Estimates, from a fitted model

# ML-estimated volume per atom [Å³]; ML-estimated formation enthalpy [eV atom⁻¹]
Np2 O7 Ru1 | 13.06 -2.62
Li2ThTa2S8 | 20.4 -1.46
Co5 O3 U1 | 11.51 -1.27
Th4Zn5As6 [Cmc21] | 21.9 -0.94
Bi1 Nd3 S13 Th2 Tl2 | 24.5 -1.63
NdU3Ag3O12 [Pnma] | 14.54 -2.65
Ga2 K2 O17 U2 [P2_1/c, monoclinic] | 16.68 -1.81
Na1 Rb1 Se3 Th1 | 31.4 -1.73
K2 Pd3 Se6 U1 | 25.7 -0.93
Fe12 Th1 | 13.54 -0.02
Ba12 F29 O20 Pa9 | 16.03 -3.99
F3 O1 Pa1 | 14.12 -3.95
H1 O8 Rb1 Se2 U1 | 16.16 -1.84
Th2Ge | 27.8 -0.68
Cr1 Np1 O1 | 14.51 -1.81
K3InSn2Po2O11 | 15.44 -1.71